Surrogate-model predictions

NdCd(100)/ThN(100) stack / estimated r²SCAN+rVV10 / work of separation per unit area 2.68 J/m^2
V<sub>2</sub>GaC(10-10)/Li(110) stack / estimated r²SCAN+rVV10 / work of separation per unit area 1.65 J/m^2